Approximate values: calculated results with some random noise added.

For reference, the approximate dielectric-dependent hybrid with spin–orbit coupling hole barrier from the first layer into the second for β-Al0.75In0.5Ga0.75O3/β-AlIn0.5Ga0.5O3 on β-Ga2O3(001) (remark: this method failed a lab check: barrier for holes) is about 0.1 eV.
In the case of S for Si in plane 4 (site 6, with 4 Si as neighbours) at a contact of amorphous Ti0.50Si0.50 on Si, wide sample 8, the segregation energy from the bulk from approximate r2SCAN (Ansatz, on VASP's structure) is -1.4 eV.
Approximate HSE06 predicts the transition level below conduction band (0/-1) for O replacing As in AlAs to be 0.78 eV.
At the approximate r2SCAN level, the free energy of segregation to grain boundaries for nickel containing dissolved tin at 400 kelvin is about -1.26 eV.
Property: electron barrier from the first layer into the second; system: the interface of InP with Hg$_{0.5}$Mg$_{0.5}$S$_{0.875}$Se$_{0.125}$, strained to InP (110) (remark: this method failed a lab check: barrier for electrons); approximate HSE06 with spin–orbit coupling value: -0.1 eV.
The binding energy (positive if they attract) (between neutral defects) that approximate HSE06 assigns to As on Si's site next to B on Si's site in diamond cubic Si (Fd-3m) is about 1.75 eV.
Note that the approximate r2SCAN segregation energy (from the interior of GaAs) for the Al$_{0.5}$Ga$_{0.5}$As/GaAs(001) heterojunction with an interfacial C_As defect (sheet concentration of 1.56×10¹⁴ atoms/cm²) is about -0.21 eV.
We report the approximate r2SCAN+rVV10 with HSE06 band edges conduction offset (film less substrate) for Fm-3m SnTe(100) on Fm-3m TmN(100) (remark: 4f levels left out) as about -0.1 eV.
